Machine-learning estimates, not calculations

When C substituting for Al next to the Zr-on-Al substitution in wurtzite AlN is calculated with ML-estimated HSE06, the binding energy of the 0 complex is 1.79 eV.

When a vacancy of O next to interstitial Li in monoclinic HfO2 is calculated with ML-predicted HSE06, the binding energy of the 0 complex is 1.24 eV.